Estimates for ideal, clean interfaces

| compound | functional | remark | result |
|---|---|---|---|
| cubic La(100) on top of rhombohedral perovskite LaCuO₃(011̄2) | ML-predicted r2SCAN+rVV10 | - | separation work 7 J m⁻² |
| Im-3m W(111) on I4/mmm TiAl3(101) | ML-predicted r2SCAN+rVV10 | - | separation work 4.62 J m⁻² |
| NbN(110)/Zn(0001) interface | ML-predicted r2SCAN+rVV10 | this method has passed no lab check, and failed one on pairs that react | ideal work of separation (W_sep) 2.21 J m⁻² |
| FeB-type TiB(210) on top of tetragonal Mo₃B₂(110) | ML-predicted r2SCAN+rVV10 | - | separation work 5.24 J m⁻² |
| monoclinic Lu₂WO₆(100) on top of rhombohedral ZnSnF₆(011̄2) | ML-predicted r2SCAN+rVV10 | - | separation work 1.09 J m⁻² |
| hexagonal Ti₂AlC(0001) on top of cubic Laves phase MgCu₂(100) | ML-predicted r2SCAN+rVV10 | - | separation work 3.38 J m⁻² |
| α-V₃S(101) on top of CrB-type NiB(110) | ML-predicted r2SCAN+rVV10 | - | separation work 4.18 J m⁻² |
| cubic Mo₃Ge(100) on top of t-ZrO₂(001) | ML-predicted r2SCAN+rVV10 | this method failed a lab check: work of separation | separation work 1.88 J m⁻² |